Surrogate-model predictions

* zinc-blende InP, Re at a site normally held by In in the first coordination shell of a single N atom replacing P: surrogate HSE06 complex binding energy, N_P(0) + Re_In(0) → N_P–Re_In(0) 0.22 eV
* zinc-blende GaAs [F-43m], Ta on Ga's site next to Zn on Ga's site: surrogate HSE06 binding energy (positive if they attract) (Ta_Ga(+1) + Zn_Ga(-1) → Ta_Ga–Zn_Ga(0)) 0.33 eV
* polar orthorhombic HfO2, nearest-neighbour configuration of an extra Ni atom between lattice sites and a single Co interstitial: estimated HSE06 (remark: shallow levels aren't counted) transition level above valence band (-2/-3) 5.45 eV
* α-quartz SiO2, Ca_Si-Zr_Si complex: estimated HSE06 binding energy in the neutral charge state 1.27 eV
* BN [F-43m], O on N's site next to interstitial vanadium (V, which isn't a vacancy): surrogate HSE06 binding energy (positive if they attract) (between neutral defects) 2.61 eV
* zinc-blende CdTe, mobile interstitial Ta in the +3 charge state: estimated r2SCAN activation energy for migration 1.32 eV
* Nb, N(i), bcc: surrogate r2SCAN diffusion barrier 1.29 eV
* α-Al2O3 [R-3c], nearest-neighbor pair of P in place of one O atom and I in place of one O atom: ML-predicted HSE06 binding energy associated with I_O(+1) + P_O(+5) → I_O–P_O(+6) -0.71 eV
* 3C-SiC [F-43m], N_Si substitutional defect next to one Au atom in place of a host C atom: ML-HSE06 (remark: shallow levels aren't counted) depth of the +1/0 level below the CBM 1.46 eV
* β-Si3N4 [P63/m], interstitial H atom and the Ba_Si substitutional defect side by side: estimated HSE06 binding energy of the -1 complex 2.74 eV
* tungstenite (WS2) [P63/mmc], Te on S's site next to a vacancy of W: estimated HSE06 charge-conserving binding energy for Te_S(0) + v_W(-2) → Te_S–v_W(-2) 1.16 eV
* zinc-blende ZnTe, Si_Zn-C_i complex: surrogate HSE06 neutral binding energy 2.02 eV
* tetragonal SrTiO3, nearest-neighbor pair of substitutional carbon on the oxygen sublattice and beryllium on the strontium site: ML-estimated HSE06 binding energy associated with Be_Sr(0) + C_O(+2) → Be_Sr–C_O(+2) 1.6 eV
* wurtzite AlN [P63mc], one N atom in an interstitial position next to Mg at a site normally held by Al: ML-HSE06 (remark: shallow levels aren't counted) transition level above valence band (-2/-4) 5.42 eV
* HfZrO4 [Pc], Y_Zr-V_Zr complex, an ordered alloy: ML-HSE06 binding energy (positive if they attract) (Y_Zr(-1) + v_Zr(0) → Y_Zr–v_Zr(-1)) 0.38 eV
* orthorhombic Si2N2O, Se_O substitution beside indium replacing a silicon atom: ML-HSE06 pair binding energy for a Fermi level at mid-gap 0.18 eV
* hexagonal La2O3 [P-3m1], single Mn atom replacing La with Sr occupying one La site as its nearest neighbour: ML-estimated HSE06 reaction energy gain for Mn_La(0) + Sr_La(-1) → Mn_La–Sr_La(-1) 0.21 eV
* rutile TiO2, 1NN complex of the In_Ti substitutional defect with the As_Ti substitutional defect: estimated HSE06 binding energy with pair and constituents neutral 2.72 eV
* monoclinic ZrO2, Zn_Zr-V_Zr complex: ML-estimated HSE06 Fermi-level-dependent binding energy at the host's own trapped hole's level 0.78 eV
* ZnO [P63mc], Sr interstitial, q = +2, wurtzite: surrogate r2SCAN diffusion barrier 0.7 eV
* InGaZnO4 [P2/m], Na substituting for Ga as a nearest neighbour of Al at a site normally held by Zn, an ordered alloy: ML-HSE06 (remark: shallow levels aren't counted) thermodynamic 0/-1 level above the valence band 0.71 eV
* diamond cubic Si [Fd-3m], S on Si's site next to interstitial vanadium (V, which isn't a vacancy): ML-estimated HSE (remark: shallow levels aren't counted) (2+/1+) charge transition level above the VBM 0.04 eV
* germanium, N_i-Na_i pair: surrogate HSE06 (remark: shallow levels aren't counted) +1/0 thermodynamic level (from VBM) 0.14 eV
* wurtzite GaN, Te-on-N substitution and the Ga vacancy side by side: ML-estimated HSE06 (remark: shallow levels aren't counted) thermodynamic +1/0 level above the valence band 1.35 eV